formula  symmetry  system  functional  remark  result
a-C$_{66}$B$_{10}$N$_{20}$Si$_{4}$ (density 3.049 g/cm³)  -  -  ML-r2SCAN+rVV10  a learned potential made the glass  ΔE$_{f}$ 0.20 eV per atom
Co$_{76}$B$_{18}$Y$_{6}$ metallic glass  -  -  ML-r2SCAN  a learned potential made the glass; the modulus is about 15% above a fully relaxed glass's  elastic modulus 152 GPa
AgCaP  P2$_{1}$/m  (100) face, from the bulk band edges  ML-HSE06  -  ionization potential 2.16 eV
LaPO$_{4}$(001) (monazite structure) with a Mo(110) overlayer  -  -  ML-r2SCAN+rVV10  this method failed a lab check  ideal work of separation 1.14 J/m²